Estimates, from a fitted model

Columns: ML-estimated atomic volume [Å³ per atom]; ML-estimated bulk modulus B [GPa]; ML-estimated nanoindentation hardness [GPa]
monoclinic Cu1 Fe1 O8 Rb1 Ta2 (P21/c, no. 14): 13.14 100 8.0
Ba1 Cs1 O4 V1: 19.11 41 2.68
O44 Ta16 Y1: 12.41 190 8.4
Ge1 La1 N1 O2: 14.74 110 8.1
K1.96Zr3SeSn0.04F12: 15.56 43 3.16
As1 F9 Mo1 O1: 14.95 12 1.66
Ba9Co6Bi2I6O18: 20.1 54 3.77
K1 O4 Sc1 Si1: 13.43 90 7.1
B13 O20: 9.00 57 14.3
Bi2 Co1 O4: 15.21 57 2.93
As1 Mo3: 15.26 240 9.9
YNb6W6: 17.84 220 6.7
Li4 O14 S3 W1: 12.42 30 2.67
Ga2 K2 Sn3: 31.3 26 1.78
H7C6SeO3: 10.03 15 1.30
HgC4ON2H4F2: 11.27 13 1.51